* LiBaSb(100) slab (space group Pnma, No. 62): ML-r²SCAN surface energy 0.58 J/m²
* Cd3CaSb2O9 (space group C2/c), (100) surface: ML-r²SCAN surface energy 1.02 J/m²